Estimated by a model fitted to DFT

Formula  Theory  Remark  Interface separation energy [J m⁻²]
cubic C(100) grown on monoclinic LaNbO₄(110)  ML-predicted r2SCAN+rVV10  -  1
tetragonal PdHg(111) grown on tetragonal Bi₂O₂Se(103)  ML-predicted r2SCAN+rVV10  this method failed a lab check: work of separation  1.1
Co2Si-type Ni₂Ge(100) grown on hexagonal AuSn(0001)  ML-predicted r2SCAN+rVV10  -  2.3
cubic YSb(100) grown on cubic ZrO₂(111)  ML-predicted r2SCAN+rVV10  this method failed a lab check: work of separation  0.9